CoAl3 (space group C2/m, monoclinic); ML-r²SCAN; transverse elastic wave velocity vt: 4.5 km/s
Zr6AuBi (space group I4/mmm, tetragonal); ML-r²SCAN; transverse elastic wave velocity vt: 2.1 km/s